These calculated values have been blurred a little, so none is exact.

The approximate DFT-r2SCAN lowest energy found relative to the nearest pair (charge +1, 4.71 Å apart) for the Al_Ge–S_Ge pair in Ge is 0.7 eV.
Density functional theory with approximate r2SCAN with HSE06 band edges puts the electron barrier for AlSb (001) with a ScNi overlayer (remark: this method failed its lab check) at about 0.66 eV.
[approximate DFT-r2SCAN] The activation energy of diffusion for vacancy-assisted diffusion of substitutional chromium on molybdenum sites in Mo is about 3.90 eV.
Entry for the B_Si–F_i pair in α-quartz SiO2 (No. 154) (remark: B_Si–F_i(-2) is lower with its parts further apart; B_Si–F_i can rearrange into a lower defect; F_i can rearrange into a lower defect): approximate DFT-HSE06 binding energy (positive if they attract) (B_Si(-1) + F_i(-1) → B_Si–F_i(-2)) = -1.53 eV.
The predicted valence offset (film less substrate) for I-42d CuAlS2(110) on R-3c CaCO3(21-34), using approximate r2SCAN+rVV10 with HSE06 band edges, is 3.59 eV.
The approximate DFT-r2SCAN value of the conduction band offset (GaAs less Ge) for the interface between the GaAs film and the Ge(110) substrate is about 0.09 eV.
The approximate DFT-r2SCAN data give the migration barrier (in all three dimensions) for Zr_i diffusion in InP (+4 charge state) as about 2.60 eV.
The migration barrier (along [0 0 1]) obtained with approximate DFT-HSE06 for Mg migration by the interstitial mechanism in SnO2 (P42/mnm, rutile, charge +2) is 0.22 eV.
Approximate DFT-r2SCAN predicts the segregation energy (from the interior of In0.25Ga0.75N) for cadmium sitting on gallium or indium sites where the In0.25Ga0.75N layer meets the underlying GaN(0001) (at a coverage of 2.85 × 10¹⁴ atoms cm⁻²) (remark: a nearly equal site gives another shift) to be about 0.07 eV.
The binding energy (positive if they attract) (In_Ge(-1) + O_i(0) → In_Ge–O_i(-1)) for the In_Ge–O_i pair in Ge, according to approximate DFT-HSE06, is about -0.2 eV.
In the case of the F_O–Zr_Hf pair in m-HfO2, the lowest energy found relative to the nearest pair (charge +1, 4.28 Å apart) from approximate DFT-r2SCAN is about -0.09 eV.
With exchange and correlation described by approximate DFT-HSE06, the binding energy (positive if they attract) (Al_Zn(+1) + In_Zn(+1) + 2 e⁻ → Al_Zn–In_Zn(0)) for the Al_Zn–In_Zn pair in ZnSe is about -0.07 eV.
In this work, the shift of the band offsets (In0.5Ga0.5As less InP) for bismuth sitting on arsenic or phosphorus sites where the In0.5Ga0.5As layer meets the underlying InP(001) (at a coverage of 1.43 × 10¹⁴ atoms cm⁻²) at the approximate DFT-HSE06 level is 0.01 eV.
The predicted work of separation for fcc Co (111) grown on bcc Cr (100), using approximate r2SCAN+rVV10, is 3.33 J/m².
Property: binding energy (positive if they attract) (between neutral defects); system: the Mg_Ga–Te_As pair in GaAs; approximate DFT-HSE06 value: 1.68 eV.
